Neural-network predictions (not simulated directly).

* ZrCo2SiC (Pmmm): ML-DFT-r2SCAN elastic constant (C12) 145 GPa
* Zn2(SO4)(OH)2 (C2/c): ML-DFT-r2SCAN zero point energy 126 meV/atom